Neural-network predictions for possibly hypothetical materials (not simulated directly).

With ML-HSE, we obtain for Zn2MnTa2O8 in C2/c an ε_∞ of 4.15.